compound; space group; system; method; remark; result
TaNbFe2Sb2; Pm; -; ML-r²SCAN; -; formation energy with SOC -0.21 eV atom⁻¹
Fr2TlGdF6; Fm-3m; -; ML-r²SCAN; -; hole polaron coupling constant (Froehlich alpha) 8.2
CsRuCl6; R-3m; -; ML-r²SCAN+rVV10; -; electron m* (∥ c) 6.7 m_0
Pt6Sn5; C2/c; -; ML-r²SCAN; -; B/G 3.06
MgInAsTe; R3m; T = 300 K; ML-r²SCAN+rVV10; -; Γ_4ph as a percentage of Γ_total for heat-carrying phonons 18.1
BaSr3Sc3Cu3Se5S6; Cmcm; -; ML-r²SCAN+rVV10 and r²SCAN; -; stabilisation energy of the electron polaron 53 meV
hexagonal zirconium diboride (10-11) contact to tetragonal Sr2ZnN2(001); -; -; ML-r²SCAN+rVV10 with HSE06 band edges; this method failed a lab check; hole Schottky barrier 0.92 eV
ZnSrCr4Al4F30; P-1; -; ML-r²SCAN+rVV10; -; tensile modulus 97 GPa
Ba6Mg7VMo2F32; P1; -; ML-r²SCAN shifted to the HSE06 gap; -; real part of the complex refractive index at 589 nm 1.53
CsAg3S2; P-3m1; T = 300 K; ML-r²SCAN+rVV10; -; lattice thermal conductivity κ_L for 100 nm grains 0.63 W/m·K
Zn10Co30Pd9Pt6; C2/m; -; ML-r²SCAN; -; formation energy with SOC -0.07 eV atom⁻¹
SrPd5As2; Immm; -; ML-r²SCAN; -; small-sphere absorption in water over the 700–1350 nm range 7.84 μm²/μm³